Crystal, Symmetry, Case, Method, Ionization potential (IP) [eV]
BaFe3O(PO4)3, P1, "(011) surface, from the bulk band edges", ML-r2SCAN+U, 7.80
CoAsS, "P2₁3, cubic", "(210) face, from the bulk band edges", ML-HSE, 5.90
CaHfTeO6, P-31c, "(10-13) surface, from the bulk band edges", ML-r²SCAN, 7.60
Al2Si2O7, C2/m, "(10-1) surface, from the bulk band edges", ML-r²SCAN, 8.39